Predictions of a model fitted to DFT for known or invented materials

ML-r²SCAN run on Ta24FeB2Ir6W7 in Fmmm finished: Drude plasma energy ħΩ_p = 3.05 eV
ML-r2SCAN+rVV10 run on Se12Bi4PN3 in Im-3m (remark: without LO-TO splitting) finished: highest Γ-point phonon frequency = 986 cm^-1
ML-r2SCAN+rVV10 run on glassy Zr0.46Ti0.25Sc0.2Si0.09O1.9 (remark: a learned potential made the glass) finished: density ρ = 4.54 g/cm³
ML-r2SCAN with HSE06 band edges run on MoNi3/β-Ga2O3 (100) interface (remark: this method failed a lab check) finished: Ec − EF at the interface = 0.47 eV
ML-r2SCAN+U run on MgVO2 in R-3m finished: conduction-band effective mass = 0.42 m_e
ML-r²SCAN run on DyNiSb2 in P4/nmm finished: Drude plasma energy ħΩ_p = 4.13 eV
ML-r2SCAN+rVV10, without spin-orbit coupling, averaged at 300 K, over all directions run on SrCaPrBiO6 in P21 finished: average effective mass of holes = 5.2 m_e
ML-r2SCAN+rVV10 run on glassy C-H (50 at.% H, balance C, mass density 2.215 g cm⁻³) (remark: a learned potential made the glass) finished: elastic modulus (E) = 268 GPa